## amorphous Y$_{0.54}$La$_{0.46}$O$_{1.5}$
ML-r2SCAN+rVV10 results
remark: a learned potential made the glass
formation energy: -3.73 eV/atom